Estimates from a network trained on simulations

Crystal & Space group & Theory & Speed of sound (longitudinal) [km s⁻¹] \\
\hline
La$_{24}$Ni$_{6}$BiPPd$_{6}$ & Im-3 & ML-r²SCAN & 3.04 \\
Sc$_{18}$V$_{3}$Te$_{3}$W & Imm2 & ML-r²SCAN & 5.14 \\
Pr$_{2}$AgP$_{3}$Se$_{3}$O$_{17}$ & P-1 & ML-r²SCAN & 4.33 \\
O$_{3}$As & Pm-3n & ML-r²SCAN & 7.89 \\
Be-Co-Ru compound Be$_{2}$CoRu & P4/mmm & ML-r²SCAN & 6.77 \\
Ho-Mn-Fe compound HoMn$_{4}$Fe$_{8}$ & I4/mmm & ML-r²SCAN & 4.99 \\
ZnSiAsP & Cc & ML-r2SCAN+rVV10 & 6.15 \\
actinium lanthanum hafnium fluoride (Ac$_{3}$LaHf$_{4}$F$_{4}$) & P2$_{1}$/m & ML-r²SCAN & 3.63 \\
Sr$_{7}$GeAs$_{6}$ & Pbcn & ML-r²SCAN & 4.12 \\
Au-Pd compound AuPd$_{6}$ & C2/m & ML-r²SCAN & 4.32 \\
Sr-Pd-Au-Ga compound Sr$_{3}$Pd$_{2}$Au$_{2}$Ga$_{4}$ & P1 & ML-r²SCAN & 3.40 \\
Li$_{6}$Al$_{3}$Bi$_{2}$AsS$_{12}$ & C2/m & ML-r²SCAN & 4.89 \\
Ca-Cr-Fe-Pt compound Ca$_{4}$Cr$_{3}$Fe$_{3}$Pt$_{2}$ & Cm & ML-r²SCAN & 4.14 \\
Ga8FeRh2 & P-62m & ML-r²SCAN & 4.67 \\
Y3AlPt6O9 & C2/m & ML-r²SCAN & 4.94 \\
Ca-Sc-Al compound CaSc$_{4}$Al & Cmmm & ML-r²SCAN & 5.85 \\